Machine-learning estimates, not calculations

Task: estimate the surrogate r2SCAN+rVV10 result for P-4m2 AlInAs2(001) [zincblende (100)] on P4/nmm SmSF(001).
Answer: ideal work of separation 0.42 J/m²